Estimates for ideal, clean interfaces

## ScAl3(100) on a TaRu(110) substrate
ML-estimated r²SCAN+rVV10 results
ideal work of separation (W_sep): 3.93 J/m^2

## WC(10-11) on a Cu3Sn(021) substrate
ML-estimated r²SCAN+rVV10 results
ideal work of separation (W_sep): 2.98 J/m^2

## PdCoO2(0001) on a Ni3Si(100) substrate
ML-estimated r²SCAN+rVV10 results
ideal work of separation (W_sep): 5.35 J/m^2

## ZnTe(111)A on a BaTe2(100) substrate
ML-estimated r²SCAN+rVV10 results
ideal work of separation (W_sep): 0.55 J/m^2

## Zr3Al3C5(0001) on a hexagonal Co(10-11) substrate
ML-estimated r²SCAN+rVV10 results
ideal work of separation (W_sep): 3.2 J/m^2

## NiAs(10-11) on a PtS2(0001) substrate
ML-estimated r²SCAN+rVV10 results
remark: this method failed a lab check: work of separation
ideal work of separation (W_sep): 1.04 J/m^2

## Sc5Si3(0001) on a Ti2O(0001) substrate
ML-estimated r²SCAN+rVV10 results
ideal work of separation (W_sep): 3.7 J/m^2

## VTc(110) on an Au(111) substrate
ML-estimated r²SCAN+rVV10 results
ideal work of separation (W_sep): 3.42 J/m^2

## I-42m Ag2ZnSnS4(110) on P4mm BaTiO3(100)
ML-estimated r²SCAN+rVV10 results
ideal work of separation (W_sep): 0.53 J/m^2

## NaLuS2(10-14) on a Rb2Se(110) substrate
ML-estimated r²SCAN+rVV10 results
ideal work of separation (W_sep): 0.56 J/m^2

## V(100) on an AlB2(0001) substrate
ML-estimated r²SCAN+rVV10 results
ideal work of separation (W_sep): 5.05 J/m^2

## ZrGe(110) on an AlAs(110) substrate
ML-estimated r²SCAN+rVV10 results
remark: this method failed a lab check: work of separation
ideal work of separation (W_sep): 1.44 J/m^2

## interface between Rh(001) and NiSi2(111) (fluorite type)
ML-estimated r²SCAN+rVV10 results
remark: this method has passed no lab check, and failed one on pairs that react
separation work: 4.68 J/m^2

## Sr3P4(100) on a SrBiO3(010) substrate
ML-estimated r²SCAN+rVV10 results
ideal work of separation (W_sep): 2.19 J/m^2

## ZrB2(11-20) on a β-W(100) substrate
ML-estimated r²SCAN+rVV10 results
ideal work of separation (W_sep): 5.14 J/m^2

## Pd4Se(100) on a FeAs2(010) substrate
ML-estimated r²SCAN+rVV10 results
remark: this method failed a lab check: work of separation
ideal work of separation (W_sep): 2.91 J/m^2